A fitted model's guesses for possibly hypothetical materials (not calculations).

Formula; Functional; Interface energy [J/m²]
aluminum phosphide (110) covered by osmium; ML-r2SCAN meta-GGA; 1.84
gallium arsenide (110) covered by Ni3Ge; ML-r2SCAN meta-GGA; 1.06